ML-r2SCAN+rVV10 with HSE06 band edges gives the SrHCl(001)/cubic CdS(110) heterojunction a VBO (SrHCl relative to CdS) of -0.46 eV.
ML-r2SCAN+rVV10 with HSE06 band edges gives F-43m InP(100) on P42/mnm SnO2(110) a VBO (InP relative to SnO2) of 2.48 eV.
ML-r2SCAN+rVV10 with HSE06 band edges gives the tetragonal BaTiO3(110)/K2PtCl4(001) heterojunction, coincidence cell 2 a VBO (BaTiO3 relative to K2PtCl4) of -0.81 eV.
ML-r2SCAN+rVV10 with HSE06 band edges gives the NaI(100)/TiO2(112) [I41/amd] heterojunction a VBO (NaI relative to TiO2) of 2.16 eV.
ML-r2SCAN+rVV10 with HSE06 band edges predicts that the Gd3BiO3(001)/MgBe2N2(0001) heterojunction (remark: 4f levels left out) has a VBO (Gd3BiO3 relative to MgBe2N2) of 3.18 eV.
ML-r2SCAN+rVV10 with HSE06 band edges gives the Bi4Ge3O12(110)/Ho2O3(110) heterojunction (remark: 4f levels left out) a VBO (Bi4Ge3O12 relative to Ho2O3) of 0.10 eV.
ML-r2SCAN+rVV10 with HSE06 band edges predicts that I41/amd HfSiO4(100) on I4/m CsAgO(110) has a VBO (HfSiO4 relative to CsAgO) of -2.47 eV.
ML-r2SCAN+rVV10 with HSE06 band edges predicts that P-43m Cu3VSe4(110) on Pnma Bi2S3(100) has a VBO (Cu3VSe4 relative to Bi2S3) of 1.27 eV.
ML-r2SCAN+rVV10 with HSE06 band edges gives P4/nmm BaZrN2(001) on P-3m1 CaZn2P2(0001), fit 2 a VBO (BaZrN2 relative to CaZn2P2) of -0.54 eV.
ML-r2SCAN+rVV10 with HSE06 band edges gives the BaSb2O6(10-12)/KMnF3(100) heterojunction a VBO (BaSb2O6 relative to KMnF3) of -1.82 eV.
ML-r2SCAN+rVV10 with HSE06 band edges gives Pmc21 InGaN2(100) [wurtzite (11-20)] on Pm-3m SrZrO3(100) a VBO (InGaN2 relative to SrZrO3) of 1.39 eV.
ML-r2SCAN+rVV10 with HSE06 band edges gives the GaSe(0001) [P63/mmc]/CsHgF3(100) heterojunction a VBO (GaSe relative to CsHgF3) of 0.54 eV.
ML-r2SCAN+rVV10 with HSE06 band edges predicts that the ZnIn2Se4(100)/BiGaO3(010) heterojunction has a VBO (ZnIn2Se4 relative to BiGaO3) of -1.25 eV.
ML-r2SCAN+rVV10 with HSE06 band edges predicts that P63/mmc CuScO2(11-20) on Cm ScAl3N4(010) [wurtzite (11-20)], fit 2 has a VBO (CuScO2 relative to ScAl3N4) of 0.60 eV.
ML-r2SCAN+rVV10 with HSE06 band edges gives the AuBr(001)/ZnSiO3(110) heterojunction a VBO (AuBr relative to ZnSiO3) of 3.06 eV.
ML-r2SCAN+rVV10 with HSE06 band edges predicts that P63/mmc WSe2(0001) on R-3m AgScO2(11-20), fit 2 has a VBO (WSe2 relative to AgScO2) of 0.31 eV.